Output of a DFT surrogate (not first-principles results)

ML-r²SCAN run on amorphous SiO₂/HfO₂ stack with an oxide layer whose cations are 75% silver and 25% lutetium (remark: a learned potential made the glass; this method failed a lab check; the HfO2 is largely crystalline) finished: ΔVth = -0.87 V
ML-HSE06 run on Zr₈K₁₅BrO₂₄ (space group P1) finished: formation energy = -2.5 eV per atom
ML-r²SCAN run on Co with Tc in solid solution (600 K) finished: intergranular segregation free energy = -0.2 eV
ML-r²SCAN+rVV10 run on Bi₂S₂Se (space group R3̄m), neutral selenium-site vacancy (V_Se), μ_Se at the Se-rich limit finished: energy of formation = 2.2 eV
ML-r²SCAN+rVV10 run on monolayer MoSe2 on 1T-TaS2 finished: rigid work of separation = 0.3 J m⁻²
ML-r²SCAN run on Ge₂N (0 0 1) surface (space group P4/mmm) finished: surface energy per unit area = 0.4 J m⁻²
ML-r²SCAN run on TlCuPS3 (space group P-1) (remark: without LO-TO splitting) finished: highest optical phonon frequency at Γ = 574 cm⁻¹
ML-r²SCAN+U run on Sr7LaTl4Co4O20 (space group P-1) finished: hole effective mass = 1.2 mₑ
ML-r²SCAN+rVV10 with HSE06 band edges run on P21/c As2Se3(010) on Fd-3m Si(100), fit 3 finished: valence-band offset (As₂Se₃ minus Si) = -0.3 eV
ML-r²SCAN run on Sn₂CaSr₃ (space group Ibam), paired Sr-on-Ca and Ca-on-Sr antisites, charge: 0 finished: formation energy of a close antisite pair = 0.1 eV
ML-r²SCAN run on Mg2PSe (space group Cmmm) finished: incompressibility = 58 GPa
ML-r²SCAN+U and PBEsol+U run on HfSm₂S₂O₈ (space group Pmn2₁) finished: high-frequency dielectric constant = 4.1
ML-HSE06 run on Fe₂Cs₄O₅ (space group C2/c) finished: high-frequency dielectric constant = 3.3
ML-r²SCAN+U and HSE06 run on Rh₂CoO₄ (space group Fd3̄m) finished: static dielectric constant κ = 10
ML-r²SCAN+rVV10 run on amorphous SiBSrOx (Si:B:Sr = 74:20:6) (remark: a learned potential made the glass) finished: density = 2.3 g/cm3
ML-PBEsol run on Zr3Ti9Nb3SbC8N8 (space group P4/mmm), (001) surface finished: vacuum work function = 4.4 eV
ML-r²SCAN run on amorphous WLiSiOx (W:Li:Si = 75:16:9) (remark: a learned potential made the glass) finished: zero-frequency dielectric constant = 10
ML-r²SCAN+rVV10 run on amorphous Ge–Sb–Te–Se (22 at.% Ge, 16 at.% Sb, 42 at.% Te and 20 at.% Se) (remark: a learned potential made the glass) finished: density = 5.3 g/cm3
an ML model of the study of adsorption in HSE06+D4 (starting from r²SCAN's structures) run on MnBaZn2 (space group Fm-3m), (110) surface finished: energy of adsorption of CH₃ from the D4-corrected HSE06 hybrid functional = 0.4 eV
ML-r²SCAN run on TiAl3 on GaAs(001) finished: interface energy = 0.9 J m⁻²
ML-r²SCAN+rVV10 run on Y₆Ge₃TeSe₂ (space group C2/m), neutral yttrium-site vacancy (V_Y), μ_Y at the Y-rich limit finished: energy of formation = 5.1 eV
ML-DD-r²SCANH with spin-orbit coupling run on Y3InS4Cl4 (space group Fd-3m) finished: estimated energy band gap = 3.8 eV
ML-r²SCAN run on SrRu2P2 (space group I4/mmm), (100) surface finished: vacuum work function = 3.8 eV
an ML model of the study of adsorption in HSE06+D4 (starting from r²SCAN's structures) run on Ga₂CuPt (1 0 0) surface (space group Pmmn) finished: energy of adsorption of CO from the D4-corrected HSE06 hybrid functional = -0.9 eV
ML-r²SCAN run on amorphous tellurium niobium oxide (Nb/(Te+Nb) = 0.13) (remark: a learned potential made the glass) finished: zero-frequency dielectric constant = 26
ML-r²SCAN+rVV10 run on SrB2Te2S6 (space group P-1) finished: hole effective mass = 1.0 mₑ
ML-r²SCAN+rVV10 run on sodalite-type Ca₄Al₆O₁₃(100) on AlB2-type YSi₂(101̄0), coincidence cell 2 (remark: this method failed a lab check) finished: separation work = 0.9 J m⁻²
ML-r²SCAN run on largely disordered LaMo on amorphous ZrO2 (remark: a learned potential made the glass) finished: unrelaxed work of adhesion = 4.0 J m⁻²
ML-r²SCAN+rVV10 run on amorphous Ge68Ga27W5 oxide (remark: a learned potential made the glass) finished: formation energy per atom = -1.8 eV per atom
ML-r²SCAN+rVV10 run on Ni(001) on TiN(001) (rock salt structure) (remark: this method failed a lab check) finished: ideal work of separation (W_sep) = 2.9 J m⁻²
ML-r²SCAN+rVV10 run on amorphous Ge7Si6S50Te37 (remark: a learned potential made the glass) finished: formation energy per atom = -0.1 eV per atom
ML-r²SCAN+rVV10 with HSE06 band edges run on quartz-structured GeO₂(0001)–Pd(111) interface finished: n-type Schottky barrier = 0.7 eV